Estimated by a model fitted to DFT

Formula & Space group & System & Functional & Remark & Result \\
\hline
AlN & P63mc & Pt_i, q = +2, wurtzite & ML-estimated r2SCAN & - & migration barrier 1.67 eV \\
4H-SiC & P6₃mc, hexagonal & pair made of a gallium substitutional on silicon and a vanadium substitutional on silicon & ML-estimated hybrid DFT (HSE06) & - & association energy (positive = bound) for EF at the VBM 0.39 eV \\
polar orthorhombic HfO2 & - & Se_i [0] & ML-r2SCAN & - & energy barrier for diffusion (excluding formation) 1.07 eV \\
α-Al2O3 & - & nearest-neighbour configuration of substitutional Ca on the Al site and one Ni atom in an interstitial position & estimated HSE06 & shallow levels aren't counted & thermodynamic charge transition level (+3/+2) from the valence band 0.38 eV \\